Estimates for ideal, clean interfaces

ML-estimated r2SCAN+rVV10 gives a film of TiGe<sub>2</sub> (111) on Ba<sub>2</sub>TiO<sub>4</sub> (001) (remark: this method failed a lab check: work of separation) an ideal work of separation of 0.8 J m-2. ML-estimated r2SCAN+rVV10 predicts that P63/mmc Ti2AlN(0001) on R-3m YOF(0001) (remark: this method failed a lab check: work of separation) has an ideal work of separation of 1.1 J m-2. ML-estimated r2SCAN+rVV10 gives a film of LaNi<sub>2</sub> (100) on Sr (10-10) an ideal work of separation of 1.5 J m-2. ML-estimated r2SCAN+rVV10 predicts that a film of Mo<sub>2</sub>N (001) on Rh (100) has an ideal work of separation of 4.2 J m-2. ML-estimated r2SCAN+rVV10 predicts that a film of BAs (111)B on RbErO<sub>2</sub> (0001) has an ideal work of separation of 0.5 J m-2. ML-estimated r2SCAN+rVV10 gives Pm-3m TiIr3(100) on P63/m Nb3Te4(10-10) an ideal work of separation of 2.5 J m-2. ML-estimated r2SCAN+rVV10 gives a film of LaRh (010) on In (101) an ideal work of separation of 1.7 J m-2. ML-estimated r2SCAN+rVV10 gives a film of BaS<sub>3</sub> (001) on hexagonal CdS (11-20) an ideal work of separation of 0.5 J m-2. ML-estimated r2SCAN+rVV10 gives a film of Y<sub>2</sub>BiO<sub>2</sub> (001) on ZnGa<sub>2</sub>O<sub>4</sub> (100) (remark: this method failed a lab check: work of separation) an ideal work of separation of 3.4 J m-2. ML-estimated r2SCAN+rVV10 gives Cu(111) on CaF2(110) (fluorite structure) (remark: this method failed a lab check: a work of adhesion's change between two substrates) an ideal work of separation of 0.5 J m-2. ML-estimated r2SCAN+rVV10 predicts that a film of NbP (101) on HfSiO<sub>4</sub> (100) (remark: this method failed a lab check: work of separation) has an ideal work of separation of 1.4 J m-2. ML-estimated r2SCAN+rVV10 gives a film of Ca (110) on Bi<sub>2</sub>SiO<sub>5</sub> (110) (remark: this method failed a lab check: work of separation) an ideal work of separation of 2.7 J m-2. ML-estimated r2SCAN+rVV10 gives Im-3m Mo(110) on R32 Ni3S2(01-12) an ideal work of separation of 3.6 J m-2. ML-estimated r2SCAN+rVV10 gives a film of Po (100) on Li (110) an ideal work of separation of 1.5 J m-2. ML-estimated r2SCAN+rVV10 gives Cmcm LaRh(001) on P4/mmm TiAl(101) an ideal work of separation of 2.6 J m-2. ML-estimated r2SCAN+rVV10 gives a film of Hf (10-10) on CsAu (110) (remark: this method failed a lab check: work of separation) an ideal work of separation of 1.6 J m-2.